formula & space group & theory & result \\
\hline
orthorhombic CsNa$_2$VO$_4$ & #62 & ML-DFT-r2SCAN & static dielectric constant ε$_0$ 7.3 \\
hexagonal CaRh$_3$NiGa & #187 & ML-DFT-r2SCAN & unscreened plasma frequency 4.31 eV \\